Estimates, from a fitted model

The room-temperature ML-estimated band gap energy of Ba0.6Ca0.4F2 comes to 10.50 electron-volts.

Using I-42m FeTl2SiTe4? Its ML-estimated band gap energy is 0.90 eV.